Crystal; Space group; Case; Method; Lattice thermal conductivity κl in the absence of isotopic disorder [W/m-K]
Zn2GeSiP4; I-4; at 300 K; ML-r²SCAN; 33
Ba2LaMg2GaO7; Ima2; at 300 K; ML-r²SCAN; 2.5
Co2F2OS2Sr2; I4/mmm, #139; at 300 K; ML-r²SCAN; 4
K3Np2O9Sr; P3m1, #156; at 300 K; ML-r²SCAN; 2.0